Calculated results with some random noise added

* Ti (P63/mmc), Au_Ti + V_Ti complex, hcp: approximate r2SCAN migration energy (within the (0 0 1) plane) 0.74 eV
* hafnon, HfSiO4, P interstitial with charge -1: approximate r2SCAN hopping barrier for long-range diffusion (along [0 0 1]) 0.92 eV
* zircon, ZrSiO4, interstitial Mn with charge 0, unpaired electrons: 3: approximate HSE06 migration enthalpy (along [0 0 1]) 0.47 eV
* GaN, Sb_i^+3, wurtzite: approximate HSE06 (remark: In r2SCAN another form that isn't compact lies up to 0.1 eV below the one that the barrier counts from) migration barrier (within the (0 0 1) plane) 1.46 eV